ML estimates for known or invented materials (not calculations):

At the ML-r2SCAN meta-GGA level, the (01-12) surface of Hf2TiV3Bi2Pd4 in P3m1, trigonal shows a surface energy of 1.44 J/m².

At the ML-DD-r2SCANH with spin-orbit coupling level, BaSc2SiN4 in Cm, monoclinic shows an estimated band gap of 3.24 eV.

According to ML-r2SCAN+rVV10, Cmcm V2B3(010) on Fd-3m YIr2(100) (remark: this method failed a lab check) has a work of separation of 4.43 J/m².

At the ML-HSE06 with spin–orbit coupling level, In0.1875Al0.6875Ga0.125As0.75Sb0.25/InGaAs (12.5% In), coherently strained to (001)-oriented InP (remark: this method failed a lab check) shows a hole barrier from the first layer into the second of -0.21 eV.

According to ML-r2SCAN+rVV10, amorphous B46Al39Ti15 oxide (remark: a learned potential made the glass) has a formation energy of -2.90 eV/atom.

At the ML-HSE06 hybrid DFT level, the (121) surface of KC4O3SF9 in P-1, triclinic (from the bulk band edges) shows an ionization potential of 8.82 eV.

According to ML-r2SCAN+rVV10 with HSE06 band edges, zinc diarsenide (010) deposited on TiPtSn (100) has a valence offset (film less substrate) of 0.01 eV.

At the ML-r2SCAN+rVV10 level, tin disulfide monolayer contacted by gold (111) shows a unrelaxed work of separation of 0.62 J/m².

At the ML model of a dielectric-dependent hybrid with spin–orbit coupling level, strontium stannate/silver tantalate, coherently strained to (001)-oriented PbTiO3 (remark: this method failed a lab check) shows a hole barrier from the first layer into the second of -1.22 eV.

At the ML-r2SCAN+U level, SCGO (SrGa3Cr9O19) shows a hole mass of 12.7 m_e.

According to ML-r2SCAN+rVV10 with HSE06 band edges, magnesium antimonide (0001) deposited on magnesium germanium phosphide (100) has a valence offset (film less substrate) of 0.73 eV.

At the ML-r2SCAN meta-GGA level, a neutral O vacancy (V_O) in Ni2TiO4 in Fd-3m, cubic (O-rich) shows a defect formation energy of 5.36 eV.

At the ML-r2SCAN+rVV10 level, the (101) surface of Sr2N2Se in I4_1/amd, tetragonal (from the bulk band edges) shows an ionization potential of 3.02 eV.

According to ML-HSE06 hybrid DFT, Lu2ZnGa2O7 in P63mc has an electronic permittivity of 3.64.

According to ML-r2SCAN meta-GGA, CuRhCa4 in P4/mmm, tetragonal has a plasma frequency of 3.18 eV.

At the ML-r2SCAN meta-GGA level, CeZr2N4 in Cmcm shows an energy of formation of -1.77 eV per atom.

According to ML-r2SCAN+rVV10, a-Te15.3Zr9.3Si8.7O66.7 (remark: a learned potential made the glass) has a density of 4.61 g/cm³.

According to ML-r2SCAN meta-GGA, NaAgSiF6 in Pna2_1, orthorhombic has a hole mass of 23.9 m_e.

At the ML-r2SCAN+rVV10 level, a film of LiGa (110) on In5Cl9 (01-12) (remark: this method failed a lab check) shows a work of separation of 0.69 J/m².

According to ML-r2SCAN+rVV10 with HSE06 band edges, P63/mmc Co(0001) on F-43m AgI(100) (remark: this method failed a lab check) has an electron barrier of 1.13 eV.

At the ML model of a dielectric-dependent hybrid with spin–orbit coupling level, β-Al0.75In0.5Ga0.75O3/β-Al0.75In0.25GaO3 on β-Al0.75Ga1.25O3(−201) (remark: this method failed a lab check) shows an electron barrier from the first layer into the second of 0.38 eV.

At the ML-r2SCAN+rVV10 level, amorphous germanium-arsenic-tellurium-selenium (33 at.% Ge, 27 at.% As, 6 at.% Te and 34 at.% Se) (remark: a learned potential made the glass) shows a density of 4.75 g/cm³.

At the ML-r2SCAN meta-GGA level, ordered Sr0.5Ca0.5Au2 in Immm, orthorhombic shows a shear modulus of 18.3 GPa.

At the ML-r2SCAN+D3 level, amorphous silicon-arsenic-antimony-selenium-sulfur (4 at.% Si, 16 at.% As, 11 at.% Sb, 14 at.% Se and 55 at.% S) (remark: a learned potential made the glass) shows a formation energy of -0.12 eV/atom.